At the ML-r²SCAN+U level, NiCr<sub>2</sub>O<sub>6</sub> (P-1) shows an electron effective mass m* of 6.3 m₀.

According to ML-r²SCAN, LiSeF<sub>5</sub> (Cc) has an electron effective mass m* of 3.1 m₀.

At the ML-r²SCAN+U level, VN<sub>2</sub>O<sub>7</sub> (P-1) shows an electron effective mass m* of 8.0 m₀.

At the ML-r²SCAN level, La2AgInS5 (Cmc21) shows an electron effective mass m* of 0.56 m₀.

At the ML-r²SCAN+rVV10 level, Na<sub>2</sub>TiP<sub>2</sub> (Ibam) shows an electron effective mass m* of 1.53 m₀.

At the ML-r²SCAN+U level, NiPtCl<sub>6</sub> (P-31c) shows an electron effective mass m* of 6.7 m₀.

According to ML-r²SCAN+rVV10, K3NaPu2Se6 (C2/m) has an electron effective mass m* of 13.6 m₀.

According to ML-r²SCAN, Rb<sub>2</sub>TeZrO<sub>6</sub> (Fm-3m) has an electron effective mass m* of 0.44 m₀.